Estimates from a network trained on simulations for materials that may not exist:

Compound & Space group & Case & Functional & Remark & Result \\
\hline
junction between Al$_{0.1875}$Ga$_{0.8125}$As and In$_{0.25}$Al$_{0.1875}$Ga$_{0.5625}$As, (001) orientation, at the in-plane lattice constant of GaAs & - & - & ML-HSE06 + spin-orbit coupling & this method failed a lab check & conduction band step from Al$_{0.1875}$Ga$_{0.8125}$As to In$_{0.25}$Al$_{0.1875}$Ga$_{0.5625}$As -0.2 eV \\
ThMg$_3$Re$_2$B$_2$Rh$_{15}$(102) surface & Fddd & - & ML-RPBE & - & E$_{ads}$(H) from RPBE -0.7 eV \\
Sc$_5$Au$_3$ & P6$_3$/mcm & interchange of one Sc atom and one Au atom, charge: 0 & ML-r2SCAN & - & formation energy of a close antisite pair 1.9 eV \\
Nb$_2$CuAl$_3$(10-11) surface & R-3m & - & an ML model of the study of adsorption in HSE06+D4 (starting from r2SCAN's structures) & - & H adsorption energy (HSE06+D4) -0.8 eV \\
P63/mmc Ru(10-11) on Cm InGa3N4(010) [wurtzite (11-20)] & - & - & ML-r2SCAN+rVV10 with HSE06 band edges & this method failed a lab check & electron Schottky barrier 0.4 eV \\
NaAcNb$_2$O$_7$ & Imma & - & ML-r2SCAN & - & effective mass (holes) 2.7 m0 \\
Ba$_2$Sr$_4$Al$_3$CoRh$_2$ & P3m1 & - & ML-r2SCAN & - & formation enthalpy -0.3 eV atom⁻¹ \\
YIr on ZnSe(001) & - & - & ML-r2SCAN & - & energy per unit interface area -0.7 J/m^2 \\